Within ML-r2SCAN+rVV10, Th6PS5 (C2/m) is found to have an elastic constant (C11) of 174 GPa.

Sc$_{2}$RuSi$_{2}$ (C2/m, No. 12) was studied in ML-DFT (r2SCAN), where its elastic constant (C11) equals 219 GPa.

Within ML-DFT (r2SCAN), Y$_{3}$Mg$_{2}$RhIr$_{2}$In (Amm2, No. 38) is found to have an elastic constant (C11) of 130 GPa.

SbOH3 (Fm-3c) was studied in ML-DFT (r2SCAN), where its elastic constant (C11) equals 49 GPa.